Estimates for ideal, clean interfaces

crystal, functional, remark, work of separation [J m-2]
hexagonal LaZn₅(101̄0) on orthorhombic Pd₇Se₄(110), surrogate r2SCAN+rVV10, -, 3.14
tetragonal molybdenum dioxide (001) on monoclinic niobium triselenide (001), surrogate r2SCAN+rVV10, -, 1.07
palmierite-type strontium orthovanadate (011̄2) on monoclinic zirconium triselenide (001), surrogate r2SCAN+rVV10, -, 0.32
rhombohedral LaCuO₃(011̄2) on tetragonal zinc silicon arsenide (100), surrogate r2SCAN+rVV10, this method failed a lab check: work of separation, 2.31
film of Cu₃Au(111) on lithium phosphate (010), surrogate r2SCAN+rVV10, this method failed a lab check: a work of adhesion's change between two substrates, 0.55
cubic TbHg(111) on silicon carbide (100) [F4̄3m], surrogate r2SCAN+rVV10, this method failed a lab check: work of separation, 4.06
tetragonal cobalt distannide (101) on wurtz-stannite AgCd₂GaS₄(010), surrogate r2SCAN+rVV10, this method failed a lab check: work of separation, 0.73
film of zirconium(0001) on ditantalum silicide (101), surrogate r2SCAN+rVV10, "this method has passed no lab check, and failed one on pairs that react", 4.09
tetragonal zirconia(101) on rhombohedral bismuth selenide (0001), surrogate r2SCAN+rVV10, -, 0.27
cubic indium phosphide (100) on cubic rubidium telluride (110), surrogate r2SCAN+rVV10, -, 0.74
rhombohedral B₁₃C₂(0001) on trigonal hafnium disulfide (0001), surrogate r2SCAN+rVV10, this method failed a lab check: work of separation, 1.17
R-3m Pt2Te3(0001) on P21/m Ir4Si5(100), surrogate r2SCAN+rVV10, -, 0.84
cubic ScAuSn(100) on orthorhombic barium hydride (001), surrogate r2SCAN+rVV10, -, 1.22
Fm-3m Ni(110) on Pnma Ca2Sn(100), surrogate r2SCAN+rVV10, this method failed a lab check: work of separation, 2.25
rhombohedral AgScO₂(011̄2) on PbFCl-type NdSF(001), surrogate r2SCAN+rVV10, -, 0.87
rhombohedral indium fluoride (101̄4) on tetragonal Ag₂BaGeS₄(100), surrogate r2SCAN+rVV10, -, 0.93
tetragonal Th₂N₂Te(101) on zinc-blende beryllium telluride (111)A, surrogate r2SCAN+rVV10, -, 1.05
rock-salt lithium fluoride (100) on tetragonal BaZrN₂(001), surrogate r2SCAN+rVV10, -, 0.45
hexagonal NdGa₂(101̄2) on cubic titanium carbide (100), surrogate r2SCAN+rVV10, -, 2.15
monoclinic tantalum diantimonide (201̄) on monoclinic tantalum diarsenide (201̄), surrogate r2SCAN+rVV10, -, 1.23
tetragonal Ti₄O₅(001) on hexagonal molybdenum monocarbide (101̄0), surrogate r2SCAN+rVV10, -, 4.92
monoclinic Ta₆S(100) on monoclinic strontium metasilicate (111̄), surrogate r2SCAN+rVV10, this method failed a lab check: work of separation, 1
film of magnesium(0001) on tungsten disilicide (101), surrogate r2SCAN+rVV10, "this method has passed no lab check, and failed one on pairs that react", 2.09
cubic cesium chloride (110) on tetragonal zirconia(100), surrogate r2SCAN+rVV10, -, 0.5
Pm-3m NbRh3(100) on F-43m InSb(110), surrogate r2SCAN+rVV10, this method failed a lab check: work of separation, 2.74
rock-salt gadolinium antimonide (100) on hexagonal SrCuAs(0001), surrogate r2SCAN+rVV10, this method failed a lab check: work of separation, 0.81
WC-type molybdenum phosphide (0001) on rhombohedral KNdS₂(0001), surrogate r2SCAN+rVV10, this method failed a lab check: work of separation, 0.57
film of aluminum(111) on zirconium nitride (001), surrogate r2SCAN+rVV10, "this method has passed no lab check, and failed one on pairs that react", 1.82
tetragonal tin(110) on β-Mo₂N(001), surrogate r2SCAN+rVV10, -, 2.33
orthorhombic ZrPtGe(101) on orthorhombic cobalt monoboride (001), surrogate r2SCAN+rVV10, -, 3.64
orthorhombic silver(III) oxide (010) on tetragonal silver pertechnetate (001), surrogate r2SCAN+rVV10, -, 1.03
I4/mmm HfH2(101) on P4mm BaTiO3(100), surrogate r2SCAN+rVV10, this method failed a lab check: work of separation, 2.03